Neural-network predictions (not calculations)

Q: What does ML-DFT-r2SCAN give for YHfCu [C2/m]?
A: The imaginary part of the interband dielectric function at 1.25 eV is 31.

Task: estimate the ML-r2SCAN+U result for CoMgAs₂O₇ [P1̄].
Answer: bandwidth of the spin-wave dispersion 3 meV

Task: estimate the ML-r2SCAN with HSE06 band edges result for a Si interstitial in scandium oxyorthosilicate [Pnnm] (remark: further charges may be stable).
Answer: transition level ε(+/0) measured down from the CBM 1.6 eV

Task: estimate the ML-DFT-r2SCAN result for Mn2VGe2 [Cmmm].
Answer: imaginary part of the interband dielectric function at 1 eV 30

Task: estimate the ML-DFT-r2SCAN result for BiCuY₂S₅ [Pnma].
Answer: A_U 0.26

Q: What does ML-DFT-r2SCAN give for Ni₃Mo₂Ge [R3̄m]?
A: The imaginary part of the interband dielectric function at 1.5 eV is 37.

Q: What does ML-r2SCAN shifted to the HSE06 gap give for Cs2GeO3 [C2/m]?
A: The refractive-index anisotropy at 589 nm is 0.04.

Task: estimate the ML-r2SCAN+rVV10 result for the (010) surface of LiInSeS [Cc].
Answer: predicted band gap at the surface 2.2 eV

Task: estimate the ML-r2SCAN+U result for AuMn₂SrBr₄F₆ [Cmc2₁].
Answer: ∂E_g/∂p -36 meV/GPa

Q: What does ML-DFT-r2SCAN give for TiHf5Zn2 [I4/mmm]?
A: The predicted band gap with SOC is 0.0 eV.

Task: estimate the ML-r2SCAN with HSE06 band edges result for Pr at the Sr position in strontium bismuth tantalate [Cmc2₁] (remark: further charges may be stable; 4f levels left out).
Answer: transition level ε(+/0) measured down from the CBM 0.0 eV

Task: estimate the ML-r2SCAN+rVV10 result for Lu₂IBrO₂ [Pbcm].
Answer: largest gap in the vibrational density of states (VDOS) 67 cm-1